Surrogate-model predictions

## orthorhombic NbB(010) on top of cubic RuAl(100)
ML-predicted r2SCAN+rVV10 results
work of separation: 5.55 J/m²

## cubic V3Sb(111) on top of tetragonal HfO2(101)
ML-predicted r2SCAN+rVV10 results
remark: this method failed a lab check: work of separation
work of separation: 2.11 J/m²

## rhombohedral B6P(0001) on top of orthorhombic Ag2SeO4(001)
ML-predicted r2SCAN+rVV10 results
work of separation: 4.11 J/m²

## I4/mcm Zr2Si(211) on Cmc21 ZrGeTe4(010)
ML-predicted r2SCAN+rVV10 results
remark: this method failed a lab check: work of separation
work of separation: 1.36 J/m²

## cubic RuAl(100) on top of cubic RhSi(100)
ML-predicted r2SCAN+rVV10 results
work of separation: 4.73 J/m²

## cubic GaAs(110) on top of cubic Rb2TeCl6(110)
ML-predicted r2SCAN+rVV10 results
work of separation: 0.6 J/m²

## Fm-3m Au(111) on Pm-3m YPt3(100)
ML-predicted r2SCAN+rVV10 results
work of separation: 2.89 J/m²

## cubic BeTe(100) on top of cubic CeO2(110)
ML-predicted r2SCAN+rVV10 results
work of separation: 2 J/m²

## cubic LiZn(100) on top of W(110) (Im-3m)
ML-predicted r2SCAN+rVV10 results
work of separation: 2.98 J/m²

## cubic ScPd3(100) on top of rhombohedral NaYS2(10-14)
ML-predicted r2SCAN+rVV10 results
remark: this method failed a lab check: work of separation
work of separation: 1.59 J/m²

## P4/mmm MnAl(001) on P-43m Cu3NbS4(100)
ML-predicted r2SCAN+rVV10 results
remark: this method failed a lab check: work of separation
work of separation: 1.62 J/m²

## Pd(001) on SnO(001) (litharge structure)
ML-predicted r2SCAN+rVV10 results
remark: this method failed a lab check: a work of adhesion's change between two substrates
work of separation: 2.28 J/m²

## cubic Ir2P(100) on top of monoclinic ZnAs2(100)
ML-predicted r2SCAN+rVV10 results
remark: this method failed a lab check: work of separation
work of separation: 2.89 J/m²

## Fddd TiSi2(010) on P42/mnm MgF2(101)
ML-predicted r2SCAN+rVV10 results
remark: this method failed a lab check: work of separation
work of separation: 0.47 J/m²

## Pd(001) on a Sn-terminated Ti2SnC(0001) substrate
ML-predicted r2SCAN+rVV10 results
remark: this method has passed no lab check, and failed one on pairs that react
work of separation: 3.91 J/m²

## hexagonal TaSi2(10-10) on top of orthorhombic Y3Ge4(001)
ML-predicted r2SCAN+rVV10 results
work of separation: 2.61 J/m²

## cubic PtIn2(111) on top of rhombohedral Ni3S2(01-12)
ML-predicted r2SCAN+rVV10 results
work of separation: 2.09 J/m²

## hexagonal LaCu2(10-11) on top of orthorhombic ZrGe2(010)
ML-predicted r2SCAN+rVV10 results
work of separation: 2.73 J/m²

## Fm-3m Pd(111) on Fdd2 PtF4(100)
ML-predicted r2SCAN+rVV10 results
remark: this method failed a lab check: work of separation
work of separation: 1.34 J/m²

## orthorhombic Ag3Sn(100) on top of cubic YP(100)
ML-predicted r2SCAN+rVV10 results
work of separation: 1.08 J/m²

## orthorhombic Ta3N5(001) on top of monoclinic Te2O5(001)
ML-predicted r2SCAN+rVV10 results
work of separation: 1.29 J/m²

## cubic PrCd(111) on top of hexagonal Zn(10-10)
ML-predicted r2SCAN+rVV10 results
work of separation: 2.03 J/m²

## I41md TaAs(001) on Fm-3m Cu(111)
ML-predicted r2SCAN+rVV10 results
work of separation: 4.08 J/m²

## Cd(0001) on a Nb2C(0001) substrate
ML-predicted r2SCAN+rVV10 results
remark: this method has passed no lab check, and failed one on pairs that react
work of separation: 2.91 J/m²